To the reader: each result here is what a machine-learned model estimates the named functional would give, not a calculation or measurement. Some random noise has been added.

With the estimated HSE06 functional, the complex binding energy (sum of the two neutral formation energies minus that of the neutral pair) for the nearest-neighbour configuration of the Se_P substitutional defect and Cd on the Ga sublattice in zinc-blende GaP works out to about 2.0 eV.
Density functional theory with estimated HSE06 puts the defect binding energy (pair and separate parts all uncharged, positive means bound) for a single C atom replacing Al as a nearest neighbour of Cl at a site normally held by O in α-Al2O3 at 1.1 eV.
Note on the C vacancy and W at a site normally held by Si side by side in SiC (P63mc): binding energy (energy released when two neutral defects form a neutral pair) with estimated HSE06 is 3.4 eV.
Applied to F at a site normally held by O and As on the O sublattice on neighbouring sites in θ-Al2O3, estimated HSE06 gives the binding energy (neutral pair relative to its separate neutral parts, positive if bound) as about 3.2 eV.
At the estimated HSE06 level, the pair stabilization energy (energy saved by combining two neutral defects into a neutral complex) for the nearest-neighbour configuration of one Zr atom in place of a host W atom and O substituting for Se in monolayer WSe2 is about 0.9 eV.
Checked the estimated HSE06 pair binding energy (energy of the isolated neutral defects minus that of the neutral pair) for one F atom in an interstitial position next to the H_i defect in fluorite CaF2 and got 5.6 eV.
The estimated HSE06 value of the neutral binding energy (referenced to the two isolated neutral defects, positive if pairing is favoured) for the Pt_Ge substitutional defect directly beside a single Al atom replacing Ge in GeO2 (P3121) is 1.7 eV.
Estimated HSE06 puts the neutral complex binding energy for substitutional Br on the Te site and a vacant Te site in adjacent positions in the ZnTe (F-43m) lattice at 0.59 eV.
The estimated HSE06 value of the pair binding energy (neutral charge states, negative if unbound) for a single Te atom replacing O as a nearest neighbour of one As atom in place of a host O atom in monoclinic HfO2 is 1.1 eV.
Method: estimated HSE06; property: neutral-pair binding energy (positive when the pair is more stable than its separate neutral parts); structure: interstitial Hf and Bi substituting for O in adjacent positions in the crystalline InGaZnO4, with Ga and Zn ordered in rows lattice; value: 1.9 eV.
Within the estimated HSE06 approximation, the binding energy (energy released when two neutral defects form a neutral pair) for monolayer MoSe2 with Co on the Mo sublattice sitting right next to an added Ag atom on top of the layer takes the value about 1.6 eV.
Using estimated HSE06, we find that the neutral-pair binding energy (positive when the pair is more stable than its separate neutral parts) for the nearest-neighbour pair of Mn at a site normally held by Sc and one Cr atom in an interstitial position in Sc2O3 is 2.9 eV.
Within the estimated HSE06 approximation, the neutral-pair binding energy (positive when the pair is more stable than its separate neutral parts) for bixbyite Y2O3 with P at a site normally held by O sitting right next to one Pt atom in place of a host Y atom takes the value about 2.0 eV.
The estimated HSE06 result for the pairwise binding energy of a complex of the Na interstitial and substitutional Br on the N site at nearest-neighbour separation in cubic BN (remark: all defects neutral) is about 0.6 eV.
We consider a single Al adatom in the first coordination shell of Na substituting for W in monolayer WS2, for which the estimated HSE06 defect-pair binding energy (all species neutral, positive for attraction) is 2.7 eV.
